# ML estimates for known or invented materials

Q: What does ML-DFT (r2SCAN) give for Cs3BeH5 [I4/mcm, tetragonal]?
A: The low-frequency dielectric constant is 8.4.

Task: estimate the ML-r2SCAN+rVV10 result for amorphous Si66Ta22Mg12 oxide (remark: a learned potential made the glass).
Answer: ΔEf -2.95 eV/atom